Surrogate-model predictions for materials that may not exist (not simulated directly)

With ML-r²SCAN+rVV10, we obtain for a-As–Se–S (19 at.% As, 42 at.% Se and 39 at.% S) (remark: a learned potential made the glass) a Young's modulus E of 11.8 GPa. Calculations on Zr_Dy in DyRbS2 (space group R-3m, rhombohedral) with ML-DFT-HSE06 (remark: further charges may be stable; 4f levels left out) yield a (0/+) thermodynamic transition level above the valence band edge of 2.58 eV. With ML-DFT-r2SCAN, we obtain for the amorphous SiO2/HfO2 interface modified by an oxide layer of 75 at.% Mo and 25 at.% In on a cation basis (remark: a learned potential made the glass; this method failed a lab check; the HfO2 is largely crystalline) a ΔVth of -0.233 V. Calculations on SrCaO4 (space group C2, monoclinic) with ML-DFT-r2SCAN yield a valence-band hole effective mass of 2.73 m₀.